Machine-learning estimates, not calculations

{"formula": "4H-silicon carbide", "case": "F at an interstitial site complexed with Nb at the C position", "xc": "ML-HSE06", "remark": "shallow levels aren't counted", "transition level below conduction band (+2/+1) [eV]": 2.48}
{"formula": "β-silicon nitride", "sg": "P63/m", "case": "Be at an interstitial site complexed with P at the Si position", "xc": "ML-estimated HSE06", "remark": "shallow levels aren't counted", "transition level below conduction band (+3/+1) [eV]": 4.02}
{"formula": "monoclinic HfO2", "sg": "P21/c", "case": "N on O's site next to Sc on Hf's site", "xc": "ML-HSE06", "remark": "shallow levels aren't counted", "transition level below conduction band (+2/+1) [eV]": 4.01}
{"formula": "zinc-blende GaSb", "sg": "F-43m", "case": "O on Sb's site next to interstitial Ga", "xc": "estimated HSE06", "remark": "shallow levels aren't counted", "transition level below conduction band (+2/0) [eV]": 0.4}
{"formula": "silicon (Si)", "case": "Cl at an interstitial site complexed with a substitutional Pt atom", "xc": "estimated HSE06", "remark": "shallow levels aren't counted", "transition level below conduction band (+1/0) [eV]": 0.56}
{"formula": "ordered Hf0.5Zr0.5O2", "sg": "Pc", "case": "Ti at the Zr position complexed with B at the Hf position, ordered alloy", "xc": "ML-HSE06", "remark": "shallow levels aren't counted", "transition level below conduction band (+2/+1) [eV]": 4.95}
{"formula": "low quartz (silica)", "case": "Be at the Si position complexed with B at the Si position", "xc": "ML-estimated HSE06", "remark": "shallow levels aren't counted", "transition level below conduction band (-2/-3) [eV]": 2.81}
{"formula": "rutile germanium dioxide", "sg": "P42/mnm", "case": "Mg at the Ge position complexed with C at the O position", "xc": "ML-HSE06", "remark": "shallow levels aren't counted", "transition level below conduction band (+4/+2) [eV]": 2.23}
{"formula": "germanium (Ge)", "case": "substitutional Zn atom complexed with a substitutional Al atom", "xc": "ML-predicted HSE06", "remark": "shallow levels aren't counted", "transition level below conduction band (-1/-2) [eV]": 0.47}
{"formula": "sphalerite (zinc sulfide)", "case": "Na at the Zn position complexed with Be at the Zn position", "xc": "estimated HSE06", "remark": "shallow levels aren't counted", "transition level below conduction band (0/-1) [eV]": 2.76}
{"formula": "wurtzite AlN", "sg": "P63mc", "case": "B on Al's site next to Sb on Al's site", "xc": "ML-predicted HSE06", "remark": "shallow levels aren't counted", "transition level below conduction band (+2/0) [eV]": 2.17}
{"formula": "sapphire (alumina)", "case": "Al monovacancy complexed with Se at the O position", "xc": "estimated HSE06", "remark": "shallow levels aren't counted", "transition level below conduction band (+3/+2) [eV]": 6.93}
{"formula": "m-zirconia", "case": "Na at an interstitial site complexed with Be at the Zr position", "xc": "estimated HSE06", "remark": "shallow levels aren't counted", "transition level below conduction band (+1/-1) [eV]": 4.01}
{"formula": "MgO", "sg": "Fm-3m", "case": "Nb on Mg's site next to interstitial O", "xc": "ML-estimated HSE06", "remark": "shallow levels aren't counted", "transition level below conduction band (-1/-2) [eV]": 0.31}
{"formula": "wurtzite GaN", "sg": "P63mc", "case": "Al on Ga's site next to interstitial Cr", "xc": "ML-estimated HSE06", "remark": "shallow levels aren't counted", "transition level below conduction band (+3/+2) [eV]": 2.62}
{"formula": "zinc-blende ZnSe", "sg": "F-43m", "case": "N on Se's site next to Re on Zn's site", "xc": "ML-estimated HSE06", "remark": "shallow levels aren't counted", "transition level below conduction band (+1/0) [eV]": 1.54}
{"formula": "wurtzite beryllium oxide", "sg": "P63mc", "case": "Lu at the Be position complexed with Cu at the Be position", "xc": "surrogate HSE06", "remark": "shallow levels aren't counted", "transition level below conduction band (+2/+1) [eV]": 9.01}
{"formula": "sinoite (disilicon dinitride oxide)", "case": "Fe at an interstitial site complexed with As at the N position", "xc": "ML-HSE06", "remark": "shallow levels aren't counted", "transition level below conduction band (0/-2) [eV]": 0.62}